| compound | space group | case | theory | remark | result |
|---|---|---|---|---|---|
| CrP2 | C2/c | - | ML-DFT-r2SCAN | - | formation energy -0.32 eV per atom |
| Ca9Bi3N2 | P-3m1 | - | ML-r²SCAN+rVV10 | - | bulk modulus 45.6 GPa |
| a-Ba0.9Al0.1O1.05/GaN insulator-semiconductor interface | - | - | ML-r²SCAN with hybrid band edges | a learned potential made the glass; this method failed a lab check | electron barrier 0.92 eV |
| monoclinic Hf1 K1 Li1 Te3(001) surface | P21/m, No. 11 | - | ML-DFT-r2SCAN | - | ionization potential 4.07 eV |
| bilayer NaOH | - | - | ML-r²SCAN+rVV10 | this method failed a lab check | work of separation 0.379 J/m² |
| MgS/Si0.96875Sn0.03125 on Si(110) | - | - | ML-HSE06 + SOC | this method failed a lab check | electron barrier from the first layer into the second -0.56 eV |
| YInTeO6 | P-31c | (10-12) surface | ML-DFT-r2SCAN | - | ionization potential 6.62 eV |
| orthorhombic Al1 O1 Ti3(311) surface | Cmcm, No. 63 | - | ML-DFT-r2SCAN | - | work function 3.83 eV |
| Pmmn Cu3Al(001) on Pm-3m K3AuO(110) | - | - | ML-r²SCAN+rVV10 | this method failed a lab check | work of separation 0.58 J/m² |
| W | - | dilute Si solute | ML-DFT-r2SCAN | - | heat of solution from its element 0.53 eV |
| monoclinic Ag1 Se8 Ta5(100) surface | C2/m, No. 12 | - | ML-DFT-r2SCAN | - | work function 4.23 eV |
| tetragonal Co2 K3 Na1 O5 | P4/mmm, No. 123 | - | ML-r²SCAN+U | - | estimated band gap 1.96 eV |
| a-Mg0.8Al0.2O1.1/4H-SiC insulator-semiconductor interface | - | - | ML-r²SCAN with hybrid band edges | a learned potential made the glass; this method failed a lab check | electron barrier 0.13 eV |
| trigonal As2 Ca1 Mg1 Zn1 | P3m1, No. 156 | - | ML-DFT-r2SCAN | - | bulk modulus 59 GPa |
| monoclinic Li2 Sn1 Te3(001) surface | C2/c, No. 15 | from the bulk band edges | ML-DFT-HSE06 | - | ionization potential 4.51 eV |
| In0.75Ga0.25As0.0625P0.9375/In0.4375Al0.5Ga0.0625As heterojunction, strained to AlAs0.25Sb0.75 (001) | - | - | ML-HSE06 + SOC | this method failed a lab check | electron barrier from the first layer into the second 0.19 eV |
| orthorhombic Be1 N2 Si1 | Pmc21, No. 26 | H in an interstitial position | an ML model of the study of a defect (r²SCAN, against HSE06's band edges) | further charges may be stable | defect's formation energy in mid-gap, under the growth that favours it 2.84 eV |
| a-SiO2/a-HfO2 interface with Mo–W oxide interlayer (cation ratio 50:50, total cation dose 3.6×10¹⁴ cm⁻²) | - | - | ML-DFT-r2SCAN | a learned potential made the glass; this method failed a lab check; the HfO2 is largely crystalline | threshold shift -0.217 V |
| MgS0.875Te0.125/AlAs0.4375P0.1875Sb0.375 on GaAs(110) | - | - | ML-HSE06 + SOC | this method failed a lab check | electron barrier from the first layer into the second -0.32 eV |
| orthorhombic Sc8 Ta6 Te1 Y4 | I212121, No. 24 | - | ML-DFT-r2SCAN | - | bulk modulus 76 GPa |
| P4Se4 | I-42m | - | ML-DFT-r2SCAN | - | bulk modulus 8.5 GPa |
| DyCrSO6 | Pna21 | - | ML-r²SCAN+U | - | bulk modulus 162 GPa |
| orthorhombic Cu1 Ir1 Ni2 | Pmm2, No. 25 | - | ML-DFT-r2SCAN | - | formation energy 0.05 eV per atom |
| tetragonal Bi2 Ta5 Te2 | P4/mmm, No. 123 | - | ML-r²SCAN+rVV10 | - | formation energy -0.13 eV per atom |